Estimates from a network trained on simulations for real and hypothetical materials (not simulated directly):

At the ML-r2SCAN+U level, Sr2Cu3Ni3O8 (Pm) shows an energy of formation of -1.47 eV per atom.